| compound | method | remark | conduction band offset (barrier for electrons) [eV] |
|---|---|---|---|
| Si0.3Zr0.7O2 on a Ge7Sn substrate | ML-r2SCAN with hybrid band edges, after melting in r2SCAN | this method failed a lab check | 2.97 |
| Ba2Ga2O5 on a 3C-SiC substrate | ML-r2SCAN with hybrid band edges | a learned potential made the glass; this method failed a lab check | 1.84 |
| La2Hf2O7 on a Si substrate | ML-r2SCAN with hybrid band edges | a learned potential made the glass; this method failed a lab check | 1.78 |
| Al0.9V0.1O1.6 on a GaN substrate | ML-r2SCAN with hybrid band edges | a learned potential made the glass; this method failed a lab check | 1.99 |
| In0.8La0.2O1.5 on an InAlAs2 substrate | ML-r2SCAN with hybrid band edges | a learned potential made the glass; this method failed a lab check | -0.85 |
| Pr0.7Zr0.3ON0.43 on an InGaSb2 substrate | ML-r2SCAN with hybrid band edges | a learned potential made the glass; this method failed a lab check; 4f levels left out | 2.12 |
| Ti0.9Mg0.1O1.9 on a 1L-WS2 substrate | ML-r2SCAN with hybrid band edges | a learned potential made the glass; this method failed a lab check | 0.16 |
| Zr0.9Ba0.1O1.9 on a 1L-WSe2 substrate | ML-r2SCAN with hybrid band edges | a learned potential made the glass; this method failed a lab check | 1.59 |